Estimates for ideal, clean interfaces

{"compound": "BaCu2O2(001) (I4_1/amd)/BaHfN2(001) (P4/nmm) stack", "method": "ML-r²SCAN+rVV10", "work of separation [J m-2]": 1.88}
{"compound": "AuSn(10-11) (P6_3/mmc)/TaSe3(10-1) (P2_1/m) stack", "method": "ML-r²SCAN+rVV10", "work of separation [J m-2]": 0.51}
{"compound": "Pt3Sn(111) on Ta-ended Ta2B(001) (CuAl2 structure)", "method": "ML-r²SCAN+rVV10", "remark": "this method has passed no lab check, and failed one on pairs that react", "work of separation [J m-2]": 4.79}
{"compound": "Au(001)–KCl(110) interface", "method": "ML-r²SCAN+rVV10", "remark": "this method failed a lab check: a work of adhesion's change between two substrates", "work of separation [J m-2]": 0.47}